Estimates from a network trained on simulations for materials that may not exist.

the a-SiO2/a-HfO2 interface with Ag–Zr oxide interlayer (cation ratio 75:25) was studied in ML-r2SCAN meta-GGA (remark: a learned potential made the glass; this method failed a lab check; the HfO2 is largely crystalline), where its Vth shift equals -0.843 V.
the a-SiO2/a-HfO2 interface with W–Ba oxide interlayer (cation ratio 75:25) was studied in ML-r2SCAN meta-GGA (remark: a learned potential made the glass; this method failed a lab check; the HfO2 is largely crystalline), where its Vth shift equals -0.631 V.
Within ML-r2SCAN meta-GGA, amorphous SiO2/HfO2 with an oxide layer of 50% C and 50% Sn (remark: a learned potential made the glass; this method failed a lab check; the HfO2 is largely crystalline) is found to have a Vth shift of -0.235 V.
amorphous SiO2/HfO2 with an oxide layer of 50% B and 50% Ca, at 10.9×10¹⁴ cations/cm² was studied in ML-r2SCAN meta-GGA (remark: a learned potential made the glass; this method failed a lab check; the HfO2 is largely crystalline), where its Vth shift equals -0.605 V.
the a-SiO2/a-HfO2 interface with Tb–W oxide interlayer (cation ratio 75:25) was studied in ML-r2SCAN meta-GGA (remark: a learned potential made the glass; this method failed a lab check; the HfO2 is largely crystalline), where its Vth shift equals -0.287 V.
the a-SiO2/a-HfO2 interface with Y–Gd oxide interlayer (cation ratio 75:25) was studied in ML-r2SCAN meta-GGA (remark: a learned potential made the glass; this method failed a lab check; the HfO2 is largely crystalline), where its Vth shift equals -0.410 V.
Within ML-r2SCAN meta-GGA, the a-SiO2/a-HfO2 interface with Na–Ge oxide interlayer (cation ratio 75:25) (remark: a learned potential made the glass; this method failed a lab check; the HfO2 is largely crystalline) is found to have a Vth shift of -1.225 V.
the a-SiO2/a-HfO2 interface with Pm–Tb oxide interlayer (cation ratio 75:25) was studied in ML-r2SCAN meta-GGA (remark: a learned potential made the glass; this method failed a lab check; the HfO2 is largely crystalline), where its Vth shift equals -0.522 V.
Within ML-r2SCAN meta-GGA, the a-SiO2/a-HfO2 interface with Ba–Pa oxide interlayer (cation ratio 75:25) (remark: a learned potential made the glass; this method failed a lab check; the HfO2 is largely crystalline) is found to have a Vth shift of -1.038 V.
Within ML-r2SCAN meta-GGA, the a-SiO2/a-HfO2 interface with Al–La oxide interlayer (cation ratio 75:25) (remark: a learned potential made the glass; this method failed a lab check; the HfO2 is largely crystalline) is found to have a Vth shift of -0.162 V.
amorphous SiO2/HfO2 with an oxide layer of 75% Pb and 25% Mo was studied in ML-r2SCAN meta-GGA (remark: a learned potential made the glass; this method failed a lab check; the HfO2 is largely crystalline), where its Vth shift equals -0.751 V.
a-SiO2/a-HfO2 (oxide layer: 50% P + 50% Mg, 10.9×10¹⁴ cations/cm²) was studied in ML-r2SCAN meta-GGA (remark: a learned potential made the glass; this method failed a lab check; the HfO2 is largely crystalline), where its Vth shift equals -0.331 V.
the a-SiO2/a-HfO2 interface with Ge–Sc oxide interlayer (cation ratio 75:25) was studied in ML-r2SCAN meta-GGA (remark: a learned potential made the glass; this method failed a lab check; the HfO2 is largely crystalline), where its Vth shift equals -0.074 V.
amorphous SiO2/HfO2 with an oxide layer of 75% Sn and 25% Na was studied in ML-r2SCAN meta-GGA (remark: a learned potential made the glass; this method failed a lab check; the HfO2 is largely crystalline), where its Vth shift equals -0.449 V.
Within ML-r2SCAN meta-GGA, the a-SiO2/a-HfO2 interface with Li–Ga oxide interlayer (cation ratio 75:25) (remark: a learned potential made the glass; this method failed a lab check; the HfO2 is largely crystalline) is found to have a Vth shift of -0.702 V.
the a-SiO2/a-HfO2 interface with C–Ho oxide interlayer (cation ratio 50:50) was studied in ML-r2SCAN meta-GGA (remark: a learned potential made the glass; this method failed a lab check; the HfO2 is largely crystalline), where its Vth shift equals -0.381 V.
Within ML-r2SCAN meta-GGA, amorphous SiO2/HfO2 with an oxide layer of 75% In and 25% W (remark: a learned potential made the glass; this method failed a lab check; the HfO2 is largely crystalline) is found to have a Vth shift of -0.166 V.
Within ML-r2SCAN meta-GGA, the a-SiO2/a-HfO2 interface with Tl–Dy oxide interlayer (cation ratio 75:25) (remark: a learned potential made the glass; this method failed a lab check; the HfO2 is largely crystalline) is found to have a Vth shift of -0.998 V.
the a-SiO2/a-HfO2 interface with Gd–Zr oxide interlayer (cation ratio 50:50) was studied in ML-r2SCAN meta-GGA (remark: a learned potential made the glass; this method failed a lab check; the HfO2 is largely crystalline), where its Vth shift equals -0.257 V.
Within ML-r2SCAN meta-GGA, amorphous SiO2/HfO2 with an oxide layer of 50% In and 50% Lu (remark: a learned potential made the glass; this method failed a lab check; the HfO2 is largely crystalline) is found to have a Vth shift of -0.171 V.
a-SiO2/a-HfO2 (oxide layer: 50% Ac + 50% Y, 3.6×10¹⁴ cations/cm²) was studied in ML-r2SCAN meta-GGA (remark: a learned potential made the glass; this method failed a lab check; the HfO2 is largely crystalline), where its Vth shift equals -0.519 V.
a-SiO2/a-HfO2 (oxide layer: 50% Ta + 50% W, 3.6×10¹⁴ cations/cm²) was studied in ML-r2SCAN meta-GGA (remark: a learned potential made the glass; this method failed a lab check; the HfO2 is largely crystalline), where its Vth shift equals -0.231 V.
Within ML-r2SCAN meta-GGA, the a-SiO2/a-HfO2 interface with Ce–Ti oxide interlayer (cation ratio 50:50) (remark: a learned potential made the glass; this method failed a lab check; the HfO2 is largely crystalline) is found to have a Vth shift of -0.388 V.
the a-SiO2/a-HfO2 interface with In–Nb oxide interlayer (cation ratio 50:50) was studied in ML-r2SCAN meta-GGA (remark: a learned potential made the glass; this method failed a lab check; the HfO2 is largely crystalline), where its Vth shift equals -0.139 V.
amorphous SiO2/HfO2 with an oxide layer of 50% Th and 50% Ti was studied in ML-r2SCAN meta-GGA (remark: a learned potential made the glass; this method failed a lab check; the HfO2 is largely crystalline), where its Vth shift equals -0.218 V.
the a-SiO2/a-HfO2 interface with B–Ge oxide interlayer (cation ratio 50:50) was studied in ML-r2SCAN meta-GGA (remark: a learned potential made the glass; this method failed a lab check; the HfO2 is largely crystalline), where its Vth shift equals -0.146 V.
the a-SiO2/a-HfO2 interface with La–V oxide interlayer (cation ratio 50:50) was studied in ML-r2SCAN meta-GGA (remark: a learned potential made the glass; this method failed a lab check; the HfO2 is largely crystalline), where its Vth shift equals -0.386 V.
the a-SiO2/a-HfO2 interface with Ac–Te oxide interlayer (cation ratio 75:25) was studied in ML-r2SCAN meta-GGA (remark: a learned potential made the glass; this method failed a lab check; the HfO2 is largely crystalline), where its Vth shift equals -0.653 V.
Within ML-r2SCAN meta-GGA, amorphous SiO2/HfO2 with an oxide layer of 50% Sr and 50% Ho (remark: a learned potential made the glass; this method failed a lab check; the HfO2 is largely crystalline) is found to have a Vth shift of -0.799 V.
Within ML-r2SCAN meta-GGA, the a-SiO2/a-HfO2 interface with W–B oxide interlayer (cation ratio 75:25) (remark: a learned potential made the glass; this method failed a lab check; the HfO2 is largely crystalline) is found to have a Vth shift of -0.209 V.
the a-SiO2/a-HfO2 interface with Ce–W oxide interlayer (cation ratio 50:50) was studied in ML-r2SCAN meta-GGA (remark: a learned potential made the glass; this method failed a lab check; the HfO2 is largely crystalline), where its Vth shift equals -0.474 V.
the a-SiO2/a-HfO2 interface with W–Rb oxide interlayer (cation ratio 75:25) was studied in ML-r2SCAN meta-GGA (remark: a learned potential made the glass; this method failed a lab check; the HfO2 is largely crystalline), where its Vth shift equals -0.877 V.